Properties predicted by machine learning (not first-principles results):

Compound & Space group & Functional & Remark & Amorphous limit of the lattice thermal conductivity [W/mK] \\
\hline
Y3Cu6Si8Ir3 & P1 & ML-r2SCAN meta-GGA & probably metallic, and in good metals electrons carry most of the heat & 1.03 \\